Note: every value here is a machine-learned estimate of the named method's result; none was calculated or measured. Some random noise has been added.

Density functional theory with ML-r2SCAN puts the segregation energy (dopant energy at the best interface site minus that inside the semiconductor) for one Sc atom in an interstitial position at the interface between NbB and Si(001) (remark: an idealized interface) at -3.84 eV.
The ML-r2SCAN result for the interface segregation energy (lowest-energy interface site minus semiconductor bulk site) of the Bi_Si substitutional defect at the plane of contact between amorphous Dy0.6Hf0.4O1.7 and SiGe3(001) (remark: an idealized interface; a learned potential made the glass) is -3.4 eV.
Modelling the Be3V complex in Si (Fd-3m) after capturing an interstitial Ni atom with ML-HSE06, one finds that the trapping energy (energy released when the neutral cluster binds one more neutral interstitial) is 1.67 eV.
The ML-r2SCAN number for the segregation energy per atom (most stable interface position minus a position inside the semiconductor) of Bi substituting for Si at the interface of Si(110) with an overlayer of SrGe (relaxed from COD 2311053) (remark: an idealized interface) is -1.9 eV.
For reference, the ML-HSE06 pair binding energy (neutral charge states, negative if unbound) for interstitial Ta and Mn occupying one Sn site in adjacent positions in the SnO2 lattice is 3.7 eV.
[ML-HSE06] The pair binding energy (neutral charge states, negative if unbound) for a complex of the Ag_i defect and Cd substituting for Si at nearest-neighbour separation in silicon is 1.5 eV.
In the ML-HSE06 description of the first-neighbour pair formed by Pd at an interstitial site and the O interstitial in SiGe, the pair binding strength (energy by which the neutral pair lies below its separate neutral constituents) is 0.65 eV.
The entry for Ir(111) bonded to Ta2O5(111) (B-type pentoxide structure) with 4.0 atoms/nm² of S in between (remark: this method failed a lab check: a work of adhesion's change between two substrates) records the ML-r2SCAN+rVV10 work of separation (relaxed separated slabs minus the joined interface, per unit area, with the impurity on its preferred side) as about 0.56 J/m².
The interface segregation energy that ML-r2SCAN assigns to substitutional Zn at the junction of V3Si and SiGe(001) (remark: an idealized interface) is about -1.12 eV.
Based on ML-HSE06, the complex binding energy (sum of the two neutral formation energies minus that of the neutral pair) for an adsorbed Nb atom and an extra Nb atom on the monolayer on neighbouring sites in monolayer MoTe2 is estimated at 2.9 eV.
Next is the nearest-neighbour configuration of substitutional As on the Si site and an interstitial Mn atom in orthorhombic Si2N2O, where ML-HSE06 puts the pairing energy (isolated neutral defects minus neutral pair, positive if bound) at 1.75 eV.
In the case of H substituting for O and the Y-on-Sn substitution in adjacent positions in the rutile SnO2 lattice, the pair dissociation energy (energy needed to split the neutral pair into isolated neutral defects) from ML-HSE06 is 1.3 eV.
The relaxed work of adhesion for Ru(0001) bonded to BiOCl(001) (matlockite structure) with 7.9e14 atoms/cm² of C in between (remark: this method failed a lab check: a work of adhesion's change between two substrates), according to ML-r2SCAN+rVV10, is 0.5 J/m2.
Property: dopant segregation energy (positive if the dopant prefers the semiconductor interior to every interface site); system: the Mn_i defect where HfOs meets Si(110) (remark: an idealized interface); ML-r2SCAN value: -3.24 eV.
In ML-HSE06, the pairing energy (isolated neutral defects minus neutral pair, positive if bound) associated with substitutional Mg on the Ge site and a single Ca atom replacing Si in adjacent positions in the SiGe lattice is 2.7 eV.
The pair stabilization energy (energy saved by combining two neutral defects into a neutral complex) that ML-HSE06 assigns to Ga occupying one Si site next to a vacant O site in HfSiO4 (I41/amd) is 4.21 eV.
